Surrogate-model predictions

- cubic Ta3Al2C(110)/orthorhombic BaMgF4(010): estimated r²SCAN+rVV10 (remark: this method failed a lab check: work of separation) interfacial work of separation 0.83 J m-2
- orthorhombic NiSi(001)/cubic HfC(100): estimated r²SCAN+rVV10 interfacial work of separation 3.11 J m-2
- orthorhombic PtSi(011)/L10 NbIr(101): estimated r²SCAN+rVV10 interfacial work of separation 3.4 J m-2
- hexagonal Hf(10-10)/tetragonal NbAs(001): estimated r²SCAN+rVV10 interfacial work of separation 4.4 J m-2
- cubic TiN(100)/rhombohedral KErS2(10-11): estimated r²SCAN+rVV10 (remark: this method failed a lab check: work of separation) interfacial work of separation 0.51 J m-2
- tetragonal MoO2(001)/α-Po(100): estimated r²SCAN+rVV10 interfacial work of separation 1.01 J m-2
- hexagonal Ta2AlC(0001)/monoclinic Ni3Sn4(100): estimated r²SCAN+rVV10 interfacial work of separation 4 J m-2
- CsCl-type PrCd(100)/hexagonal CuScO2(11-22): estimated r²SCAN+rVV10 (remark: this method failed a lab check: work of separation) interfacial work of separation 2.52 J m-2
- P-3m1 AgScSe2(0001) on I4/mmm Ca4As2O(101): estimated r²SCAN+rVV10 interfacial work of separation 1.63 J m-2
- hexagonal C(0001)/enargite Cu3AsS4(010): estimated r²SCAN+rVV10 (remark: this method failed a lab check: work of separation) interfacial work of separation 0.27 J m-2
- β-NaN3(01-12)/kesterite Cu2ZnSnS4(100): estimated r²SCAN+rVV10 interfacial work of separation 0.21 J m-2
- cubic Ir3Ge7(110)/antiperovskite Ti3AlC(100): estimated r²SCAN+rVV10 interfacial work of separation 2.98 J m-2